Properties predicted by machine learning (not calculations)

Calculations on Pm-3m TiRu(100) on Fm-3m BaO(100) with ML-r2SCAN+rVV10 with HSE06 band edges (remark: this method failed a lab check) yield an electron injection barrier of 0.1 eV.